ML estimates for known or invented materials (not first-principles results):

Crystal; Theory; W_ad (unrelaxed) [J m⁻²]
single-layer ZrS₂ on a TiN(110) electrode; ML-r2SCAN+rVV10; 1.7
single-layer HfSe₂ on a 1T-TaS₂ electrode; ML-r2SCAN+rVV10; 0.3
single-layer ZrS₂ on a ZrSiTe electrode; ML-r2SCAN+rVV10; 0.3
single-layer BiOCl on an Au(110) electrode; ML-r2SCAN+rVV10; 0.4
monolayer Bi2Se3 on PdTe2; ML-r2SCAN+rVV10; 0.3
monolayer BiOBr on In(101); ML-r2SCAN+rVV10; 0.3
single-layer ZrS₂ on a HfSiS electrode; ML-r2SCAN+rVV10; 0.3
monolayer HfSe2 on Ta(110); ML-r2SCAN+rVV10; 1.9
single-layer WSSe (Se side down) on a Pd(111) electrode; ML-r2SCAN+rVV10; 1.2
monolayer MoTe2 on Sc(10-10); ML-r2SCAN+rVV10; 1.8
single-layer PdS₂ on a Co(10-10) electrode; ML-r2SCAN+rVV10; 2.9
monolayer SnS2 on Re(0001); ML-r2SCAN+rVV10; 6.5
single-layer MoSe₂ on a 1T-TaS₂ electrode; ML-r2SCAN+rVV10; 0.3
single-layer BiOCl on a Hf(0001) electrode; ML-r2SCAN+rVV10; 3.9
single-layer MoTe₂ on a Rh(110) electrode; ML-r2SCAN+rVV10; 1.8
single-layer MoSe₂ on an In(101) electrode; ML-r2SCAN+rVV10; 0.4